Compound, Symmetry, Theory, Remark, Result
"In0.1875Al0.8125As0.5P0.5–Ga0.625In0.375P heterointerface, pseudomorphic on GaAs(001)", -, ML-HSE06 with spin–orbit coupling, this method failed a lab check, barrier height for electrons going from In0.1875Al0.8125As0.5P0.5 to In0.375Ga0.625P 0.16 eV
(110) tetragonal TlFeTe2 surface, I-42d, ML-DFT (r2SCAN), -, E_surf 0.19 J m-2